Predictions of a model fitted to DFT (not calculations).

triclinic Ag1 As3 Cs2 Mg3 O12 in P1̄
functional: ML-r²SCAN
hole effective mass mh*: 13 mₑ

rhombohedral Ba8 Br4 P3 Rh1 in R3̄m
functional: ML-r2SCAN+rVV10
hole effective mass mh*: 5 mₑ

orthorhombic Nd6 O33 Tb12 Y2 in Pmmn
functional: ML-r²SCAN
hole effective mass mh*: 3.1 mₑ

trigonal Ba5 H2 O6 in P3̄m1
functional: ML-r2SCAN+rVV10
hole effective mass mh*: 2.7 mₑ

tetragonal Ca4 Mg1 O12 V3 in I4/mmm
functional: ML-r2SCAN+U
hole effective mass mh*: 6 mₑ

Ag6Ge4Si4BP13 in I-4
functional: ML-r²SCAN
hole effective mass mh*: 0.5 mₑ

Pa3Nb2Br5Cl30 in R3
functional: ML-r2SCAN+rVV10
hole effective mass mh*: 18 mₑ

monoclinic barium hexaselenohypodiphosphate (Ba₂P₂Se₆) in P2₁/c
functional: ML-r2SCAN+rVV10
hole effective mass mh*: 1.8 mₑ

orthorhombic K6 Na3 Np1 S12 Ta2 in Pnna
functional: ML-r2SCAN+rVV10
hole effective mass mh*: 11 mₑ

monoclinic Ag4 F5 K1 in C2/m
functional: ML-r²SCAN
hole effective mass mh*: 3.2 mₑ

orthorhombic I4 Na2 Rb1 Tl1 in Cmcm
functional: ML-r2SCAN+rVV10
hole effective mass mh*: 1.8 mₑ

Sr2CdTe2Se in Immm
functional: ML-r2SCAN+rVV10
hole effective mass mh*: 0.7 mₑ

Ge38H32F2N2Si2 in P-1
functional: ML-r2SCAN+rVV10
hole effective mass mh*: 1.1 mₑ

monoclinic Eu2 I5 Rb1 in P2₁/c
functional: ML-r2SCAN+rVV10
hole effective mass mh*: 48 mₑ

orthorhombic Cd2 S3 Zn1 in Pmn2₁, carriers: holes
functional: ML-HSE06 with spin-orbit coupling where it matters, averaged at 300 K, over all directions
direction-averaged hole mass from HSE06: 1.0 mₑ

tetragonal Mg1 Mn1 O6 W1 in P4₂nm
functional: ML-r2SCAN+U
hole effective mass mh*: 2.2 mₑ

trigonal As1 Rb2 Sb1 Sn2 in P3m1
functional: ML-r2SCAN+rVV10
hole effective mass mh*: 0.3 mₑ

tetragonal Ga1 In1 Na2 S4 in I4̄
functional: ML-r²SCAN
hole effective mass mh*: 1.1 mₑ

BiCd2O2(AsO4) in Cmc21
functional: ML-r²SCAN
hole effective mass mh*: 4 mₑ

orthorhombic Au1 Co1 Cs2 F8 in Immm
functional: ML-r²SCAN
hole effective mass mh*: 11 mₑ

YNb3PoICl8 in Pmmn
functional: ML-r2SCAN+rVV10
hole effective mass mh*: 3.0 mₑ

trigonal Cs1 K3 O6 Se2 in P3̄
functional: ML-r²SCAN
hole effective mass mh*: 6 mₑ

triclinic As2 Ba6 F12 Mg1 Pa1 in P1̄
functional: ML-r²SCAN
hole effective mass mh*: 23 mₑ

CaMgIn2B2O8 in I-4
functional: ML-r²SCAN
hole effective mass mh*: 6 mₑ

monoclinic C₁₂H₈Cl₂CuN₄ in P2₁/c
functional: ML-r2SCAN+rVV10
hole effective mass mh*: 10 mₑ

monoclinic C₈H₁₀PbN₂O₇ in C2/c
functional: ML-r2SCAN+rVV10
hole effective mass mh*: 4 mₑ

triclinic C₁₄H₁₃P₃Ga₄Se in P1̄
functional: ML-r2SCAN+rVV10
hole effective mass mh*: 5 mₑ

cubic sodium hexafluoroniobate (NaNbF₆) in Fm3̄m
functional: ML-r²SCAN
hole effective mass mh*: 13 mₑ

Cs2MgSnS4 in Amm2
functional: ML-r2SCAN+rVV10
hole effective mass mh*: 2.2 mₑ

monoclinic Ca1 Cs1 P1 Se4 in P2₁/m
functional: ML-r2SCAN+rVV10
hole effective mass mh*: 1.2 mₑ

monoclinic Na2 Ni1 O4 Sn1 in C2
functional: ML-r2SCAN+U
hole effective mass mh*: 5 mₑ

SrPbSn2Cl8 in P-6c2
functional: ML-r2SCAN+rVV10
hole effective mass mh*: 2.0 mₑ